Q: What does an ML model of a dielectric-dependent hybrid+SOC give for the Ba0.5Pb0.5HfO3–KTaO3 heterointerface on Sr0.5Ca0.5SnO3(001) (remark: this method failed a lab check)?
A: The Ev(Ba0.5Pb0.5HfO3) - Ev(KTaO3) is 0.7 eV.

Q: What does ML-DFT-HSE06 give for antisite niobium on the yttrium sublattice in YNbO4 in P2/c (remark: further charges may be stable)?
A: The (-/0) acceptor level above the valence band is 4.4 eV.

Task: estimate the ML-DFT-r2SCAN result for Cu2CdSnSe4 in Pmn21 (temperature: 300 K).
Answer: isotopically pure κph 4 W m-1 K-1

Task: estimate the ML-r2SCAN+rVV10 with HSE06 band edges result for lanthanum incorporated on the mercury sublattice in MgHg3S4 in P-43m (in the growth limit that most favours this defect) (remark: further charges may be stable).
Answer: formation energy (EF = Eg/2) 0.8 eV